At the ML-r2SCAN+rVV10 level, Sr2GeBr6 (Pbcm) (at 300 K) shows a volumetric heat capacity at constant volume of 1.33 MJ/(m³ K).
At the ML-DFT-r2SCAN level, RhS$_{3}$V (Amm2, No. 38) shows a d(log moment)/d(log volume) of 2.06.
At the ML-DFT-r2SCAN level, AcCaGa$_{3}$OS$_{6}$ (P2$_{1}$, No. 4) shows a maximum thickness-shear electromechanical coupling coefficient k² of 1.2 %.
According to ML-DFT-r2SCAN, GaLa$_{4}$Zn$_{3}$ (R$\bar{3}$m, No. 166) (remark: probably metallic, and in good metals electrons carry most of the heat) has a minimum lattice thermal conductivity κ$_{min}$ of 0.476 W/m-K.
According to ML-r2SCAN+rVV10, glassy Ga$_{39}$Ge$_{15}$Te$_{46}$ (remark: a learned potential made the glass) has a mean bond length of 2.639 Å.
At the ML-DFT-r2SCAN level, Ti5Mn4In (P4/mmm) shows a universal elastic anisotropy (A$_{U}$) of 0.37.
At the ML-r2SCAN+rVV10 level, Ca$_{4}$Cu$_{4}$Se$_{6}$Te$_{8}$Ti (C2/c, No. 15) shows a C66 of 20.1 GPa.
According to ML-DFT-r2SCAN, Cu$_{3}$La$_{2}$PdZn$_{6}$ (P6/mmm, No. 191) has a lowest principal unscreened plasma frequency of 3.78 eV.
At the ML-r2SCAN shifted to the HSE06 gap level, F$_{6}$NaSb (P4$_{2}$/mcm, No. 132) shows a refractive index at 589 nm (E ⊥ c) of 1.40.
According to ML-r2SCAN+U, Fe$_{3}$Mg$_{2}$NiO$_{12}$Rh$_{3}$ (Imma, No. 74) (300 K) has a κ$_{lat}$ (grain size 100 nm) of 10.6 W/m-K.
At the ML-DFT-r2SCAN level, AgPd$_{2}$Sc$_{4}$ (R$\bar{3}$m, No. 166) shows a 400–700 nm absorption cross section per volume of a sphere in water in the small-particle limit of 26.0 μm²/μm³.
According to ML-DFT-r2SCAN, AgAl$_{3}$Ba$_{3}$ (C2/m, No. 12) has a cohesive energy of 3.04 eV/atom.